Machine-learning estimates, not calculations

Task: estimate the ML-r2SCAN+rVV10 result for the interface between Al(001) and Si-terminated La2SiO5(010) (remark: this method failed a lab check: a work of adhesion's change between two substrates).
Answer: work of separation 1 J m⁻²

Q: What does ML-r2SCAN+rVV10 give for Rh(100)/Lu(0001)?
A: The work of separation is 5.3 J m⁻².

Task: estimate the ML-r2SCAN+rVV10 result for Ta2Si(101)/TaAs(001).
Answer: work of separation 4.8 J m⁻²

Task: estimate the ML-r2SCAN+rVV10 result for Ag(111)/KAlF4(001) (remark: this method failed a lab check: work of separation).
Answer: work of separation 0.2 J m⁻²

Q: What does ML-r2SCAN+rVV10 give for Ni2Si(100)/SiO2(110) (I-42d) (remark: this method failed a lab check: work of separation)?
A: The work of separation is 1.7 J m⁻².

Q: What does ML-r2SCAN+rVV10 give for Fm-3m Ag(100) on I4/mcm Ni2B(110)?
A: The work of separation is 2.8 J m⁻².

Q: What does ML-r2SCAN+rVV10 give for CuAl(10-1)/AgCl(100) (remark: this method failed a lab check: work of separation)?
A: The work of separation is 1.5 J m⁻².

Task: estimate the ML-r2SCAN+rVV10 result for Fd-3m C(111) on P63/mmc MoTe2(0001).
Answer: work of separation 1 J m⁻²